Surrogate-model predictions

compound  case  method  remark  result
monoclinic HfO2  single Na atom replacing Hf immediately neighbouring substitutional Mn on the Hf site  surrogate HSE06  shallow levels aren't counted  location of ε(-1/-2) above the valence band edge 1.76 eV
4H-SiC  Cr_i interstitial beside magnesium in place of one silicon atom  ML-estimated HSE06  shallow levels aren't counted  E(+1/0) − E_VBM 0.55 eV